Formula	Method	Remark	Result
amorphous Y<sub>0.9</sub>Hf<sub>0.1</sub>O<sub>1.13</sub>N<sub>0.28</sub>/ML WS<sub>2</sub> interface	ML-r2SCAN with hybrid band edges	a learned potential made the glass; this method failed a lab check	CBM of Y<sub>0.9</sub>Hf<sub>0.1</sub>O<sub>1.13</sub>N<sub>0.28</sub> relative to WS<sub>2</sub> 2.71 eV
amorphous HoLuO<sub>3</sub>/ML WS<sub>2</sub> interface	ML-r2SCAN with hybrid band edges	a learned potential made the glass; this method failed a lab check; 4f levels left out	CBM of HoLuO<sub>3</sub> relative to WS<sub>2</sub> 2.95 eV
amorphous BO<sub>1.09</sub>N<sub>0.27</sub>/Si interface	ML-r2SCAN with hybrid band edges	a learned potential made the glass; this method failed a lab check	CBM of B<sub>1</sub>O<sub>1.09</sub>N<sub>0.27</sub> relative to Si 3.54 eV
amorphous Lu0.6Ta0.4O1.63N0.18 on Si	ML-r2SCAN with hybrid band edges	a learned potential made the glass; this method failed a lab check	CBM of Lu<sub>0.6</sub>Ta<sub>0.4</sub>O<sub>1.63</sub>N<sub>0.18</sub> relative to Si 1.20 eV